Surrogate-model predictions

## SiC (space group F-43m), mobile interstitial Bi carrying total charge +1, 3C
estimated HSE06 results
long-range migration barrier: 2.21 eV

## SiGe, ordered as zinc blende (the real alloy is random), Sb on Si's site next to interstitial Na
ML-HSE06 results
binding energy with pair and constituents neutral: 0.1 eV

## crystalline InGaZnO4, with Ga and Zn ordered in rows, complex of Mg replacing an In atom and Na at an In site
surrogate HSE06 results
Fermi-level-dependent binding energy at the valence band's top: 0.67 eV

## anatase TiO2, nearest-neighbour configuration of Mn occupying one Ti site and Y substituting for Ti
ML-predicted HSE06 results
fixed-charge binding energy (q = -2): -0.07 eV

## cubic CeO2, complex of the F_O substitutional defect and an interstitial Ce atom at nearest-neighbour separation
ML-HSE06 results
fixed-charge binding energy (q = +1): 0.12 eV

## wurtzite GaN (space group P63mc), Mn_Ga-Mn_Ga pair
estimated HSE06 results
fixed-charge binding energy (q = 0): 0.56 eV

## Hf0.5Zr0.5O2 in hafnia's polar orthorhombic form, with Hf and Zr in alternate (001) planes, fluorine on the oxygen site next to sodium replacing a hafnium atom
ML-predicted HSE06 results
binding energy (positive if they attract) (F_O(+1) + Na_Hf(-1) → F_O–Na_Hf(0)): 0.89 eV

## rhombohedral LiTaO3, substitutional S on the O sublattice diffusing with a O vacancy, q = +2
ML-estimated r2SCAN results
migration barrier: 2.07 eV

## C54 TiSi2, Ca_Si bound to a nearest-neighbour Si vacancy
ML-estimated r2SCAN results
long-range migration barrier: 1.83 eV

## diamond cubic Si, Mn at a Si site paired with an extra, interstitial Mn atom
ML-HSE06 results
remark: shallow levels aren't counted
position of the +1/0 level above the VBM: 0.79 eV

## rock-salt MgO, Br_O-F_i complex
estimated HSE06 results
charge-conserving binding energy for Br_O(+1) + F_i(0) → Br_O–F_i(+1): 0.88 eV

## monoclinic HfO2 (space group P21/c), Lu on the Hf site next to a V_Hf vacancy
ML-HSE06 results
Fermi-level-dependent binding energy at the host's own trapped hole's level: 0.09 eV

## baddeleyite (ZrO2), Te on the O sublattice paired with a single Al atom replacing Zr at nearest-neighbour distance
ML-HSE06 results
fixed-charge binding energy (q = +1): 2.33 eV

## ZnSe (space group F-43m), Hf_i, q = +4, zinc-blende
estimated HSE06 results
diffusion barrier: 1.82 eV

## W, substitutional O on the W sublattice diffusing with a W vacancy, bcc
surrogate r2SCAN results
migration enthalpy: 1.78 eV

## ZrSiO4, +1 state of Fe interstitial, zircon-type
surrogate r2SCAN results
migration barrier: 0.44 eV

## β-Ga2O3, complex of Sc on the Ga site and the O vacancy
ML-predicted HSE06 results
remark: shallow levels aren't counted
ε(+2/0) above the valence band maximum: 2.79 eV

## rhombohedral LaAlO3, As_O-Hf_Al pair
ML-HSE06 results
binding energy of the +1 complex: 0.15 eV

## β-Si3N4 (space group P63/m), extra, interstitial lithium atom paired with interstitial lithium
ML-predicted HSE06 results
pair binding energy at total charge 0: 1.82 eV

## hexagonal La2O3, Hf replacing a La atom paired with a N interstitial
estimated HSE06 results
complex binding energy with E_F at the conduction band's bottom: 0.62 eV

## cassiterite (SnO2), complex of substitutional Mg on the Sn site and Cu at an interstitial site at nearest-neighbour separation
ML-estimated HSE06 results
binding energy (positive if they attract) (Mg_Sn(-1) + Cu_i(+2) → Mg_Sn–Cu_i(+1)): 2.6 eV

## wurtzite AlN (space group P63mc), Nb on Al's site next to Nb on Al's site
surrogate HSE06 results
binding energy (positive if they attract) (Nb_Al(-1) + Nb_Al(-1) → Nb_Al–Nb_Al(-2)): 1.38 eV

## GaP (space group F-43m), +3 state of W(i), zinc-blende
ML-predicted r2SCAN results
rate-limiting migration barrier: 1.67 eV

## cubic Y2O3 (space group Ia-3), nearest-neighbor pair of Se in place of one O atom and Se at an O site
ML-predicted HSE06 results
charge-neutral pair binding energy: 0.36 eV